- NiSi2P3 (Imm2): ML-r2SCAN interband ε2 (1.25 eV) 5.9
- NiAu3Zn (Cmcm): ML-r2SCAN interband ε2 (1.25 eV) 23
- Ni2Co (Cmcm): ML-r2SCAN interband ε2 (1.25 eV) 34
- Pd-Hf-In compound Pd2HfIn (P4/mmm, tetragonal): ML-r2SCAN interband ε2 (1.25 eV) 23
- Ni4Pd6Sb5Si5Sr5 (R3m, rhombohedral): ML-r2SCAN interband ε2 (1.25 eV) 16
- Fe2In4Ir3Rh9Ta6 (P1, triclinic): ML-r2SCAN interband ε2 (1.25 eV) 28
- Ba2Cu2Sn (C2/c): ML-r2SCAN interband ε2 (1.25 eV) 29
- Hf2MnTa4V6W10 (P6/mmm, hexagonal): ML-r2SCAN interband ε2 (1.25 eV) 39